# Approximate values from a learned model for known or invented materials (not first-principles results)

Calculations on Zn on As's site in Zn4O(AsO4)2 (P21/c) with ML-r2SCAN with HSE06 band edges (remark: further charges may be stable) yield a (0/1+) CTL above the VBM of 0.7 eV.

With ML-DD-RSH-CAM with spin-orbit coupling, we obtain for Ga16Al16SbAs31 (Fmm2) a predicted Eg of 1.7 eV.